Estimated by a model fitted to DFT

At the ML-estimated r2SCAN+rVV10 level, a P4/mmm MnGa(001)/P-6m2 WN(10-10) junction shows a work of separation of 3.86 J/m².
According to ML-estimated r2SCAN+rVV10, a Pm-3m MgAg(100)/Fm-3m MgSe(100) junction (remark: this method failed a lab check: work of separation) has a work of separation of 0.71 J/m².
At the ML-estimated r2SCAN+rVV10 level, P6/mmm TaB2(10-11) on Pnma MgB4(100) (remark: this method failed a lab check: work of separation) shows a work of separation of 1.74 J/m².
At the ML-estimated r2SCAN+rVV10 level, Pm-3m CoGa(110) on I4/mcm W2B(001) shows a work of separation of 4.64 J/m².
According to ML-estimated r2SCAN+rVV10, P-3m1 Tm2O2S(0001) on P3121 Se(10-10) has a work of separation of 0.36 J/m².
According to ML-estimated r2SCAN+rVV10, a P3221 SiO2(10-11)/Aea2 Si2CN4(100) junction has a work of separation of 3.27 J/m².
According to ML-estimated r2SCAN+rVV10, a P63/mmc Pt2Si3(0001)/P-31c Ti6O(0001) junction has a work of separation of 4.24 J/m².
At the ML-estimated r2SCAN+rVV10 level, a Fm-3m Pd(111)/F-43m BAs(110) junction (remark: this method failed a lab check: work of separation) shows a work of separation of 2.94 J/m².
According to ML-estimated r2SCAN+rVV10, a P213 RuGe(100)/P42/mnm SnO2(101) junction has a work of separation of 1.66 J/m².
According to ML-estimated r2SCAN+rVV10, Fm-3m TaN(100) on Pnna GeAsSe(001) (remark: this method failed a lab check: work of separation) has a work of separation of 1.06 J/m².
According to ML-estimated r2SCAN+rVV10, a Cmcm CaTi2O4(021)/P-3m1 Ta2C(0001) junction has a work of separation of 3.67 J/m².
According to ML-estimated r2SCAN+rVV10, Pm-3m YZn(100) on Im-3m Ta(110) has a work of separation of 3.41 J/m².